| compound | space group | case | method | remark | result |
|---|---|---|---|---|---|
| monoclinic C18H18O2S2 | P21/c, #14 | - | ML-DFT (r2SCAN) | - | effective hole mass 6.3 m0 |
| ZnSe/SiGe (Ge fraction 0.0625) heterostructure, pseudomorphic on Si0.375Ge0.625(001) | - | - | ML-HSE06 with spin–orbit coupling | this method failed a lab check | valence band discontinuity ΔE_v (positive if higher in the first layer) -0.74 eV |
| monoclinic YVAg3Au15 | C2, #5 | - | ML-DFT (r2SCAN) | - | enthalpy of formation -0.18 eV atom⁻¹ |
| SrAl4O7(100) grown on Ir2P(100), lattice match 2 | - | - | ML-r²SCAN+rVV10 | this method failed a lab check | interfacial work of separation 1.57 J/m^2 |
| Hf6Zr6GaSiSn4 | P3m1 | - | ML-DFT (r2SCAN) | - | bulk modulus B 118 GPa |
| amorphous Si59Al41 oxynitride with 30% N | - | - | ML-r²SCAN+rVV10 | a learned potential made the glass | Young's modulus 145 GPa |
| amorphous Fe75Si25 | - | - | ML-DFT (r2SCAN) | a learned potential made the glass; the modulus is about 15% above a fully relaxed glass's | Young's modulus 162 GPa |
| hexagonal Bi3OTe3 (0001) | P63/m, #176 | - | ML-r²SCAN+rVV10 | - | electron work function 4.00 eV |
| CaO(001) (rock salt type) with a Cd(0001) overlayer | - | - | ML-r²SCAN+rVV10 | this method failed a lab check | interfacial work of separation 0.62 J/m^2 |
| tetragonal BePtS2 | P42/mmc, #131 | - | ML-DFT (r2SCAN) | - | enthalpy of formation -0.78 eV atom⁻¹ |
| monoclinic Mg4ZrTi5O16 | Cm, #8 | - | ML-hybrid DFT (HSE06) | - | optical dielectric constant 4.19 |
| crystalline Zr3NbN4 gate electrode on amorphous HfSiO4, interfacial oxygen 4.5 nm⁻² | - | - | ML-DFT (r2SCAN) | a learned potential made the glass; this method failed a lab check | effective workfunction Φ_eff 4.66 eV |
| hexagonal CaCuN | P63/mmc, #194 | nitrogen interstitial, Δμ at the growth limit of lowest defect ΔH_f | ML-r²SCAN with HSE06 band edges | further charges may be stable | formation energy (E_F = E_g/2) 2.19 eV |
| melt-quenched amorphous (ZrO2)0.5(HfO2)0.458(Nb2O5)0.042 | - | - | ML-r²SCAN+rVV10 | a learned potential made the glass | mass per unit volume 7.19 g/cm3 |
| hexagonal Nb4B3C5 | P-6m2, #187 | - | ML-DFT (r2SCAN) | - | intrinsic resistivity at 300 K 20.4 μΩ·cm |
| Ni(111) grown on Zn2SnO4(101) [spinel (111)] | - | - | ML-r²SCAN+rVV10 | this method failed a lab check | interfacial work of separation 1.69 J/m^2 |